Estimates for ideal, clean interfaces

Compound  Theory  Remark  Work of separation [J/m²]
face-centered cubic Pb(100) with an orthorhombic TiGe₂(111) overlayer  ML-r²SCAN+rVV10  -  1
trigonal Ta₂C(0001) with a hexagonal TaB₂(101̄2) overlayer  ML-r²SCAN+rVV10  -  4.9
fcc Cu(110) with a cubic BaNbO₃(100) overlayer  ML-r²SCAN+rVV10  -  1.6
Pbca HfO2(001) on I-42d CuBS2(101)  ML-r²SCAN+rVV10  -  1.3
tetragonal Hf₂Si(001) with a B1 HoAs(100) overlayer  ML-r²SCAN+rVV10  -  2.5
hexagonal Hf(101̄1) with a CsCl-type TiRe(100) overlayer  ML-r²SCAN+rVV10  -  6.1
Ba(110)/Ta₃N₅(011) (pseudobrookite structure) interface  ML-r²SCAN+rVV10  this method failed its lab check  2
Cd(0001) on BaO(001) (rock salt structure)  ML-r²SCAN+rVV10  this method failed a lab check: a work of adhesion's change between two substrates  0.7
trirutile MgSb₂O₆(001) with a cubic Ca₃BiN(100) overlayer  ML-r²SCAN+rVV10  -  2.9
Pm-3m NbIr3(110) on P42/mnm MoO2(101)  ML-r²SCAN+rVV10  -  3.3
tetragonal BaCu₂O₂(100) with a monoclinic SrBiO₃(011) overlayer  ML-r²SCAN+rVV10  -  1
Pm-3m Pd3Sn(110) on Pbam Bi2Al4O9(010)  ML-r²SCAN+rVV10  this method failed a lab check: work of separation  1